{"compound": "a-Ta₆₄N₂₇H₉ (at.%, 2.323 g/cc)", "method": "ML-r²SCAN", "remark": "a learned potential made the glass", "static dielectric constant": 17.4}